Machine-learning estimates, not calculations

SiC (space group F-43m), Ta_int [0], 3C; estimated r2SCAN; migration barrier 1.59 eV
Au, F in interstitial configuration, fcc; ML-r2SCAN; migration barrier 0.34 eV
CoSi2, substitutional Ta on the Si sublattice diffusing with a Si vacancy, fluorite-type; estimated r2SCAN; migration barrier 2.15 eV
AlN (space group P63mc), Ni migration by the interstitial mechanism, wurtzite, charge +1; estimated r2SCAN; activation energy for migration 1.01 eV